Output of a DFT surrogate for materials that may not exist

ML-DFT (r2SCAN) predicts that Sn3Hf on amorphous ZrO2 (remark: a learned potential made the glass; this method failed a lab check) has an effective work function of 3.99 eV.
ML-DFT (r2SCAN) predicts that crystalline ZrAlN2 in contact with a-ZrO2 (remark: a learned potential made the glass; this method failed a lab check) has an effective work function of 3.52 eV.
ML-DFT (r2SCAN) predicts that Hf3Ga in contact with a-ZrO2 (remark: a learned potential made the glass; this method failed a lab check) has an effective work function of 3.72 eV.
ML-DFT (r2SCAN) gives BiAg in contact with a-HfO2 (remark: a learned potential made the glass; this method failed a lab check) an effective work function of 4.28 eV.